Ti3Y2 (R-3m), Y migration by the vacancy mechanism, path: the easiest / ML-r2SCAN on a learned potential's paths / diffusion barrier: 0.6 eV
MgPdAg (Cm) / ML-PBEsol with spin–orbit coupling / room-temperature resistivity: 4.2 μΩ cm
calcium manganese tungsten nitride Ca$_2$MnWN$_4$ (Pmn2$_1$, No. 31) / ML-DFT-r2SCAN (remark: without LO-TO splitting) / maximum zone-center phonon frequency (no LO-TO splitting): 891 1/cm
titanium vanadium boride Ti$_2$V$_3$B$_6$ (Cmmm, No. 65), (151) surface / ML-DFT-r2SCAN / E$_{vac}$ − E$_F$: 4.3 eV
TiO$_2$-HfO$_2$-GeO$_2$ glass (41 mol% HfO$_2$ and 6 mol% GeO$_2$, balance TiO$_2$) / ML-r2SCAN+rVV10 (remark: a learned potential made the glass) / E$_{form}$: -3.4 eV/atom
rhenium iodide ReI$_3$ (P2$_1$/m, No. 11), H interstitial / ML-r2SCAN+rVV10 with HSE06 band edges (remark: further charges may be stable) / (0/−) CTL above the VBM: 1.0 eV
BiOI monolayer/In(001) interface / ML-r2SCAN+rVV10 / unrelaxed interfacial cleavage energy: 0.3 J m⁻²
orthorhombic BiInO$_3$(010)/hexagonal WC(10-10) stack / ML-r2SCAN+rVV10 (remark: this method failed a lab check) / interface separation energy: 2.1 J m⁻²
HfO$_2$-Sc$_2$O$_3$-Y$_2$O$_3$-SiO$_2$ glass (18.5 mol% SiO$_2$, 13 mol% Sc$_2$O$_3$ and 10.5 mol% Y$_2$O$_3$, balance HfO$_2$) / ML-DFT-r2SCAN (remark: a learned potential made the glass) / static relative permittivity ε$_r$: 17
silver magnesium tin telluride Ag$_2$MgSnTe$_4$ (I-42m, No. 121) / ML-DFT-r2SCAN / estimated energy gap: 0.4 eV
Nb$_2$Ni$_6$Ag$_6$Au$_3$ intermetallic (P6$_3$22, No. 182) / ML-DFT-r2SCAN / E$_{form}$: 0.0 eV/atom
bilayer ZrTeS4 / ML-r2SCAN+rVV10 (remark: this method failed a lab check) / separation work: 0.25 J m⁻²
Cu$_{10}$Te$_4$S$_{13}$ (Cm, No. 8), substitutional Sb on the Te site / ML-DD-RSH-CAM (remark: further charges may be stable) / (0/−) CTL above the VBM: 0.4 eV
K$_6$BeGe$_4$As$_8$ (P4/mmm, No. 123) / ML-DFT-r2SCAN / E$_{form}$: -0.4 eV/atom
La5Nb7Sb2As4 (R3) / ML-DFT-r2SCAN / bulk modulus B$_0$: 101 GPa
Cu$_2$GaBSe$_4$ (I-4, No. 82), temp. 300 K / ML-DFT-r2SCAN / isotopically pure lattice thermal conductivity: 6 W/mK